Approximate values: calculated results with some random noise added.

Note that the approximate r²SCAN+rVV10 with HSE06 band edges conduction band offset ΔEc (positive if lower in Ag3PSe4) for tetragonal Ca2ZnN2(001) grown on orthorhombic Ag3PSe4(110) is 0.99 eV.
Evaluating the conduction band offset ΔEc (positive if lower in ZnAl2Te4) for orthorhombic Rh2S3(100) grown on defect chalcopyrite ZnAl2Te4(100) with approximate r²SCAN+rVV10 with HSE06 band edges gives about 0.41 eV.
Here the conduction band offset ΔEc (positive if lower in CaPtO3) for M-GdNbO4(110) grown on post-perovskite CaPtO3(001) (remark: 4f levels left out) is given by approximate r²SCAN+rVV10 with HSE06 band edges as 2.24 eV.
At the approximate r²SCAN+rVV10 with HSE06 band edges level, the conduction band offset ΔEc (positive if lower in BaTiO3) for cubic CdS(110) grown on orthorhombic perovskite BaTiO3(010) is -0.08 eV.
The conduction band offset ΔEc (positive if lower in Bi4Ge3O12) that approximate r²SCAN+rVV10 with HSE06 band edges assigns to tetragonal Ca4As2O(001) grown on eulytine-type Bi4Ge3O12(100) is about 0.16 eV.
Next is orthorhombic Sb2Se3(100) grown on cubic Rb2PtCl6(110), where approximate r²SCAN+rVV10 with HSE06 band edges puts the conduction band offset ΔEc (positive if lower in Rb2PtCl6) at about 0.32 eV.
Next is rhombohedral CaPtF6(12-32) grown on orthorhombic PtO2(010), where approximate r²SCAN+rVV10 with HSE06 band edges puts the conduction band offset ΔEc (positive if lower in PtO2) at about 0.71 eV.
In this work, the conduction band offset ΔEc (positive if lower in BaMg2P2) for R-3m KNdTe2(10-11) on P-3m1 BaMg2P2(10-11) (remark: 4f levels left out) at the approximate r²SCAN+rVV10 with HSE06 band edges level is -1.45 eV.
Modelling orthorhombic antiperovskite Ba3GeO(010) grown on orthorhombic AlGaN2(100) [wurtzite (11-20)] with approximate r²SCAN+rVV10 with HSE06 band edges, one finds that the conduction band offset ΔEc (positive if lower in AlGaN2) is about -0.56 eV.
Within approximate r²SCAN+rVV10 with HSE06 band edges, the conduction band offset ΔEc (positive if lower in ZrO2) for monoclinic InTaO4(010) grown on polar orthorhombic ZrO2(100) comes to -1.26 eV.
